These notes report only estimates from a machine-learned model of what the named methods would give, not calculations or measurements. Some random noise has been added.

The predicted Eb (neutral pair from neutral constituents, isolated defects minus complex) for a Li-for-Si substitution adjacent to a Bi-for-Si substitution in zircon (ZrSiO4), using ML-HSE, is 6.6 eV.
Evaluating the complex binding energy (energy cost of separating the pair) for neutral defects for an As–Au defect pair (As_Zr–Au_Hf) in ordered Hf0.5Zr0.5O2 (Pc, monoclinic, long-range-ordered alloy) with ML-HSE gives 4.1 eV.
Estimated binding energy Eb for neutral defects (> 0 is attractive) for a vacancy of O next to interstitial Ag in anatase TiO2 (I41/amd) (ML-HSE): 1.3 eV.
Entry for a vacancy of Si next to Li on Zr's site in ZrSiO4 (I41/amd): ML-HSE binding energy Eb for neutral defects (positive means attraction) = about 4.5 eV.
Note on a tungsten-for-cadmium substitution paired with the sulfur interstitial in zinc-blende CdTe (F-43m): binding energy (positive if they attract) (between neutral defects) with ML-HSE is 2.7 eV.
Q: What is the ML-HSE E_bind (energy cost of separating the pair) for neutral pair from neutral constituents for O on Sb's site next to interstitial Zn in zinc-blende GaSb (F-43m)? A: 1.8 eV.
Result for the zirconium–zirconium complex (Zr(Al)–Zr(i)) in alpha-aluminium oxide (R-3c), ML-HSE level, complex binding energy (positive = bound) for neutral pair from neutral constituents: 0.4 eV.
